Compound & Symmetry & Theory & Result \\
\hline
Ni$_2$Os$_6$PdRu$_3$Zn$_{12}$ & Pmmm, No. 47 & ML-DFT (r2SCAN) & predicted energy band gap 0.0 eV \\
CoF$_{13}$In$_3$Li$_4$Ti & Pnnm, No. 58 & ML-r2SCAN+U & compression modulus 33 GPa \\